Values estimated by a neural network:

With ML-r²SCAN, we obtain for Eu6SeO12 (space group Cmm2) a G of 62 GPa. Calculations on Li₂Ag₂NiTe₃ (space group P4̄m2, No. 115) with ML-r²SCAN yield a G of 11.9 GPa. Calculations on Ba₂Zr₂C₁₄N (space group Fd3̄m, No. 227) with ML-r²SCAN yield a G of 74 GPa. Calculations on Ba7Sn4PbTa4O24 (space group R3m) with ML-r²SCAN yield a G of 77 GPa. With ML-r²SCAN, we obtain for AgZnVO₄ (space group Pnma, No. 62) a G of 29.5 GPa. With ML-r²SCAN, we obtain for Pt₂Pd₃ (space group P3̄m1, No. 164) a G of 62 GPa. With ML-r²SCAN, we obtain for NaMn₃Te₃S₃ (space group R3m, No. 160) a G of 12.2 GPa. Calculations on Ba₂In₄Sn₃Ge (space group P4̄m2, No. 115) with ML-r²SCAN yield a G of 12.4 GPa. Calculations on Co₂FeGeS₄ (space group I4̄, No. 82) with ML-r²SCAN yield a G of 33.2 GPa. With ML-r²SCAN, we obtain for Sc₂V₃Ge₄ (space group Pnma, No. 62) a G of 94 GPa. Calculations on K₂Y₆S₉ (space group P3̄1m, No. 162) with ML-r²SCAN yield a G of 27.4 GPa. With ML-r²SCAN+rVV10, we obtain for CsDySeS (space group R3m, No. 160) a G of 27.2 GPa. With ML-r²SCAN+U, we obtain for SrCoF₄ (space group Cmc2₁, No. 36) a G of 26.6 GPa. Calculations on Cu₂Mg(PO₄)₂ (space group P1, No. 1) with ML-r²SCAN yield a G of 48.7 GPa. With ML-r²SCAN, we obtain for Ca₃AlZnPd₂Ru₂ (space group Cm, No. 8) a G of 32.2 GPa. Calculations on Pt9ZnPa2 (space group P4/mmm) with ML-r²SCAN yield a G of 71 GPa. With ML-r²SCAN, we obtain for YTaN (space group P6̄m2, No. 187) a G of 83 GPa. Calculations on GaRhO₃ (space group R3c, No. 161) with ML-r²SCAN+U yield a G of 98 GPa. With ML-r²SCAN, we obtain for EuTiCr₃As₅ (space group P6₃mc, No. 186) a G of 54 GPa. Calculations on AuCdHfTe₃ (space group C2/m, No. 12) with ML-r²SCAN+rVV10 yield a G of 18.5 GPa. With ML-r²SCAN+U, we obtain for Na₅Ni₂Fe₅O₁₂ (space group P4₃2₁2, No. 96) a G of 51 GPa. With ML-r²SCAN, we obtain for SrCo₂Sb₁₂As₂ (space group P1̄, No. 2) a G of 36.8 GPa. With ML-r²SCAN, we obtain for Zr4SbAs2P (space group P-6m2) a G of 72 GPa. With ML-r²SCAN+rVV10, we obtain for Al₃GaGe₃Ir (space group C2, No. 5) a G of 40.3 GPa. With ML-r²SCAN, we obtain for Pa₂Ni₃ZnGe₄ (space group P4̄m2, No. 115) a G of 63 GPa. With ML-r²SCAN+rVV10, we obtain for CaAuPb (space group P6₃/mmc, No. 194) a G of 21.8 GPa. With ML-r²SCAN, we obtain for LiGaC (space group R3̄m, No. 166) a G of 92 GPa. With ML-r²SCAN, we obtain for La₈Ni₂Zn (space group C2/m, No. 12) a G of 12.6 GPa. Calculations on K₃RbMn₃Cu₄Ag (space group Cmcm, No. 63) with ML-r²SCAN yield a G of 10.4 GPa. With ML-r²SCAN+rVV10, we obtain for CuAg₂Bi₈Te₂₁Se₄ (space group P4̄m2, No. 115) a G of 12.1 GPa. With ML-r²SCAN+rVV10, we obtain for Rb₄GeSiS₆ (space group Pn3̄m, No. 224) a G of 10.4 GPa. Calculations on Ca₂SnSe₄ (space group Pbam, No. 55) with ML-r²SCAN+rVV10 yield a G of 25.0 GPa.